Machine-learning estimates, not calculations

{"formula": "FeNi3(111) on a HoRh(111) substrate", "xc": "estimated r2SCAN+rVV10", "work of separation [J/m²]": 3.5}
{"formula": "Pt(110) on a CaWO4(001) substrate", "xc": "estimated r2SCAN+rVV10", "remark": "this method failed a lab check: work of separation", "work of separation [J/m²]": 1}
{"formula": "Si-terminated FeSi-structured CoSi(111) covered by Sr(111)", "xc": "estimated r2SCAN+rVV10", "remark": "this method has passed no lab check, and failed one on pairs that react", "work of separation [J/m²]": 2.5}
{"formula": "Fm-3m TiN(100) on Fm-3m Co(110)", "xc": "estimated r2SCAN+rVV10", "work of separation [J/m²]": 2.6}
{"formula": "P63/mmc NiAs(10-11) on I4/mmm Bi2O2Te(101)", "xc": "estimated r2SCAN+rVV10", "remark": "this method failed a lab check: work of separation", "work of separation [J/m²]": 1}
{"formula": "C2/c LaNbO4(110) on R-3m Th3N4(0001)", "xc": "estimated r2SCAN+rVV10", "work of separation [J/m²]": 1.3}
{"formula": "scheelite-structured PbWO4(101) covered by AgMg(110)", "xc": "estimated r2SCAN+rVV10", "remark": "this method failed a lab check: a work of adhesion's change between two substrates", "work of separation [J/m²]": 0.8}
{"formula": "Mo-terminated A15-structured Mo3Si(001) covered by Sr(001)", "xc": "estimated r2SCAN+rVV10", "remark": "this method has passed no lab check, and failed one on pairs that react", "work of separation [J/m²]": 1.7}
{"formula": "ScTe(10-10) on a FePt(101) substrate", "xc": "estimated r2SCAN+rVV10", "work of separation [J/m²]": 1.5}
{"formula": "CrB4(100) on a Mo2B(101) substrate", "xc": "estimated r2SCAN+rVV10", "work of separation [J/m²]": 5.2}
{"formula": "CuInS2(110) on a KCl(110) substrate", "xc": "estimated r2SCAN+rVV10", "work of separation [J/m²]": 0.4}
{"formula": "SrSe(100) on a Zn2SnO4(001) [spinel (100)] substrate", "xc": "estimated r2SCAN+rVV10", "work of separation [J/m²]": 1.2}
{"formula": "Mg2SiO4(100) on a trigonal La2O3(01-11) substrate", "xc": "estimated r2SCAN+rVV10", "work of separation [J/m²]": 1.2}
{"formula": "Li(110) on an YPt3(100) substrate", "xc": "estimated r2SCAN+rVV10", "work of separation [J/m²]": 3.8}
{"formula": "cubic C(111) on a MnTiO3(0001) substrate", "xc": "estimated r2SCAN+rVV10", "work of separation [J/m²]": 1.3}
{"formula": "TlAgTe(100) on a MgTiO3(01-12) substrate", "xc": "estimated r2SCAN+rVV10", "work of separation [J/m²]": 0.5}
{"formula": "Pt2B(0001) on a WC(10-10) substrate", "xc": "estimated r2SCAN+rVV10", "work of separation [J/m²]": 3.6}
{"formula": "Mg(0001) on RhSi(001) (FeSi structure)", "xc": "estimated r2SCAN+rVV10", "remark": "this method has passed no lab check, and failed one on pairs that react", "work of separation [J/m²]": 2.1}
{"formula": "FeB-structured TiSi(001) covered by Cu3Au(111)", "xc": "estimated r2SCAN+rVV10", "remark": "this method has passed no lab check, and failed one on pairs that react", "work of separation [J/m²]": 2.8}
{"formula": "Zr(0001) on an In6WO12(0001) substrate", "xc": "estimated r2SCAN+rVV10", "remark": "this method failed a lab check: work of separation", "work of separation [J/m²]": 4.1}
{"formula": "CuAl(11-2) on a ThRh3(100) substrate", "xc": "estimated r2SCAN+rVV10", "work of separation [J/m²]": 5.2}
{"formula": "PrMg(111) on a PrCd(110) substrate", "xc": "estimated r2SCAN+rVV10", "work of separation [J/m²]": 1.9}
{"formula": "YMg(100) on a Lu(10-10) substrate", "xc": "estimated r2SCAN+rVV10", "work of separation [J/m²]": 2.1}
{"formula": "monoclinic tungsten trioxide-structured WO3(−101) covered by NiAl(110)", "xc": "estimated r2SCAN+rVV10", "remark": "this method failed a lab check: a work of adhesion's change between two substrates", "work of separation [J/m²]": 1}
{"formula": "P63/mmc Os(10-10) on Pnma FeB(210)", "xc": "estimated r2SCAN+rVV10", "work of separation [J/m²]": 4.8}
{"formula": "TiAl3(101) on a MoO3(100) substrate", "xc": "estimated r2SCAN+rVV10", "remark": "this method failed a lab check: work of separation", "work of separation [J/m²]": 2.9}
{"formula": "Pm-3m NdCd(111) on Pm-3m LuPd(110)", "xc": "estimated r2SCAN+rVV10", "work of separation [J/m²]": 2.1}
{"formula": "Zr2InN(0001) on a GaAs(110) substrate", "xc": "estimated r2SCAN+rVV10", "remark": "this method failed a lab check: work of separation", "work of separation [J/m²]": 2.9}
{"formula": "NdZn(100) on a NaScO2(10-14) substrate", "xc": "estimated r2SCAN+rVV10", "remark": "this method failed a lab check: work of separation", "work of separation [J/m²]": 0.9}
{"formula": "Y2C3(100) on a Be(0001) substrate", "xc": "estimated r2SCAN+rVV10", "work of separation [J/m²]": 2.1}
{"formula": "Pm-3m Ni3Si(111) on R-3c InF3(0001)", "xc": "estimated r2SCAN+rVV10", "remark": "this method failed a lab check: work of separation", "work of separation [J/m²]": 0.9}
{"formula": "Ni3Si(100) on a MoGe2(100) substrate", "xc": "estimated r2SCAN+rVV10", "work of separation [J/m²]": 4.1}